# Output of a DFT surrogate for materials that may not exist

We ran ML-DFT (r2SCAN) on SrMnTa2N4 [Cmcm] and found that its N(E_F) is 0.0703 per eV per atom.

When monoclinic Au2 Ba2 Ga1 [C2/m] is calculated with ML-DFT (r2SCAN), the N(E_F) is 0.681 per eV per atom.